Estimated by a model fitted to DFT

compound & theory & interfacial work of separation [J/m^2] \\
\hline
hexagonal Mg (10$\bar{1}$0)/orthorhombic CuTe (001) & ML-r²SCAN+rVV10 & 0.7 \\